Formula, Space group, Method, Result
Na3Tl9Cd3Bi2Br30, P312, ML-r2SCAN+rVV10, effective mass (holes) 2.49 mₑ
orthorhombic AlCaKF6, No. 74, ML-r2SCAN, effective mass (holes) 9.1 mₑ
Rb2InPuBr6, P21/c, ML-r2SCAN+U+rVV10, effective mass (holes) 3.5 mₑ
orthorhombic BeNa2H4, No. 62, ML-r2SCAN, effective mass (holes) 2.31 mₑ
monoclinic C4H8Br2CdN8, No. 14, ML-r2SCAN+rVV10, effective mass (holes) 4.7 mₑ
ZnGa2SnN4, P-42m, "ML-HSE06 with spin-orbit coupling where it matters, averaged at 300 K, over all directions", avg. m_h* at the HSE06 level 0.94 mₑ
orthorhombic PbNaRbO3, No. 44, ML-r2SCAN+rVV10, effective mass (holes) 3.9 mₑ
Sr2Hf4TiN2O9, P21, ML-r2SCAN+rVV10, effective mass (holes) 2.90 mₑ
monoclinic ReCs2SeCl5O2, No. 4, ML-r2SCAN+rVV10, effective mass (holes) 13.1 mₑ
AgInMoO6, P-31c, ML-r2SCAN, effective mass (holes) 1.56 mₑ
trigonal Sr7H12ClF, No. 143, ML-r2SCAN, effective mass (holes) 4.2 mₑ
monoclinic CdSeHCl, No. 12, ML-r2SCAN+rVV10, effective mass (holes) 1.01 mₑ